Rough figures, taken from calculations and perturbed at random

## monoclinic HfO2, pair made of Sc incorporated on the Hf sublattice and an O vacancy defect
approximate HSE results
(+/0) charge transition level below the CBM: 1.35 eV